Machine-learning estimates, not calculations

BN (F-43m), C on N's site next to interstitial K by surrogate HSE06 => association energy (neutral defects, positive means attraction) 5.83 eV